At the ML-r2SCAN meta-GGA level, La2Rh4AuP3 (P-4m2) shows a reflectance at 650 nm of 50.0 %. At the ML-r2SCAN meta-GGA level, orthorhombic Sm$_8$YSc$_7$Se$_2$S$_{14}$ (Amm2) shows a reflectance at 650 nm of 66.8 %. At the ML-r2SCAN meta-GGA level, trigonal BaNaSi$_4$Ni$_3$W (P-3) shows a reflectance at 650 nm of 48.5 %. At the ML-r2SCAN meta-GGA level, orthorhombic Nb$_2$InC (niobium indium carbide) (Cmcm) shows a reflectance at 650 nm of 50.5 %. At the ML-r2SCAN meta-GGA level, cubic Al$_7$Ti (Fm-3m) shows a reflectance at 650 nm of 72.7 %. At the ML-r2SCAN meta-GGA level, Y5Al2Zn6Ir2 (C2) shows a reflectance at 650 nm of 58.4 %. At the ML-r2SCAN meta-GGA level, Pd2TbGe (Pnma, no. 62) shows a reflectance at 650 nm of 54.8 %. According to ML-r2SCAN meta-GGA, RuCo2Li (P4/mmm) has a reflectance at 650 nm of 65.6 %. According to ML-r2SCAN meta-GGA, Y2Pd4GaGe3 (P-4m2) has a reflectance at 650 nm of 59.7 %. At the ML-r2SCAN meta-GGA level, orthorhombic MgHfPtRh (Pmmm) shows a reflectance at 650 nm of 52.9 %. According to ML-r2SCAN meta-GGA, orthorhombic Al$_3$Mo$_3$Pd$_3$Pt$_{14}$Rh (Cmmm) has a reflectance at 650 nm of 65.9 %. According to ML-r2SCAN meta-GGA, tetragonal MgAu$_5$Nb$_4$ (P4/mmm) has a reflectance at 650 nm of 61.7 %. According to ML-r2SCAN meta-GGA, monoclinic Y$_3$IrPt$_2$Pd$_3$ (C2/m) has a reflectance at 650 nm of 53.3 %. At the ML-r2SCAN+rVV10 level, Sr2Te5Cl2 (Cmcm) shows a reflectance at 650 nm of 77.0 %. At the ML-r2SCAN+rVV10 level, tetragonal YWP (P4/nmm) shows a reflectance at 650 nm of 47.7 %. At the ML-r2SCAN meta-GGA level, Co4BiY (F-43m, no. 216) shows a reflectance at 650 nm of 62.1 %. At the ML-r2SCAN meta-GGA level, orthorhombic S$_3$LaIr$_2$ (Pmc2$_1$) shows a reflectance at 650 nm of 40.4 %. At the ML-r2SCAN meta-GGA level, orthorhombic HfTiCu$_4$ (Cmmm) shows a reflectance at 650 nm of 53.4 %. According to ML-r2SCAN meta-GGA, orthorhombic La$_5$Ti$_2$C$_7$ (Cmmm) has a reflectance at 650 nm of 44.1 %. At the ML-r2SCAN meta-GGA level, cubic TaCr$_4$Ga (F-43m) shows a reflectance at 650 nm of 64.4 %. According to ML-r2SCAN meta-GGA, monoclinic Sc$_6$Sn$_2$SbTeAs$_2$ (Pm) has a reflectance at 650 nm of 43.0 %. According to ML-r2SCAN meta-GGA, monoclinic Tm$_6$P$_2$Se$_3$O (C2/m) has a reflectance at 650 nm of 44.4 %. According to ML-r2SCAN meta-GGA, Al4HfS4 (I4/m) has a reflectance at 650 nm of 45.1 %. At the ML-r2SCAN meta-GGA level, orthorhombic Sr$_3$Cu$_2$Pt$_3$ (Cmcm) shows a reflectance at 650 nm of 44.0 %. At the ML-r2SCAN meta-GGA level, NbCr4Zn (F-43m) shows a reflectance at 650 nm of 64.9 %. At the ML-r2SCAN meta-GGA level, monoclinic Y$_4$Tb$_5$Ag (C2/m) shows a reflectance at 650 nm of 54.9 %. At the ML-r2SCAN meta-GGA level, tetragonal Ag$_3$Au$_4$As (I4/mmm) shows a reflectance at 650 nm of 69.8 %. According to ML-r2SCAN meta-GGA, tetragonal Sr$_2$Ca$_6$FeCo$_3$Pd$_8$ (P4/mbm) has a reflectance at 650 nm of 56.9 %. According to ML-r2SCAN meta-GGA, tetragonal Ca$_2$Ga$_3$Zn$_4$Al (P-4m2) has a reflectance at 650 nm of 51.5 %. According to ML-r2SCAN meta-GGA, orthorhombic YAg$_5$Ni (Cmcm) has a reflectance at 650 nm of 65.4 %. According to ML-r2SCAN meta-GGA, La2MnIn8 (P4/mmm) has a reflectance at 650 nm of 69.7 %. According to ML-r2SCAN meta-GGA, tetragonal SrCo$_4$B$_4$ (P4$_2$/n) has a reflectance at 650 nm of 52.3 %.